Estimates, from a fitted model

Columns: ML-estimated enthalpy of formation from the elements [eV/atom]; ML-estimated bulk modulus [GPa]; ML-estimated thermal conductivity κ [W/(cm K)]; ML-estimated volume per atom [Å^3]
Pb0.82Cd0.18F2 | -2.35 61 0.0079 16.19
H4WBr6N | -0.52 11.4 0.0108 21.7
Cr6O13 | -2.05 224 0.120 9.59
NiAg | 0.15 135 0.85 13.91
HoH3I2O8 | -1.23 42.1 0.0093 12.72
NaEuF4 | -3.81 66 0.0336 13.49
Al7C3 | -0.16 140 0.180 12.52
CdAg2GeSe4 | -0.35 49.5 0.0055 25.8
Ni6MoP8O29 | -2.14 92 0.0445 11.41
NSe2 | 0.46 13.9 0.0239 22.8
LuIn2OsPt | -0.53 139 0.137 19.73
Pr3Cd11 | -0.33 56 0.199 24.1
Cs2LiLaCl6 | -2.51 21.0 0.0067 30.5
S5I2 | 0.03 10.2 0.0154 30.6
Ho0.25Tb0.75N0.94 | -1.85 172 0.059 14.95
HfGe0.69Yb2.31 | -0.39 49.5 0.0101 27.4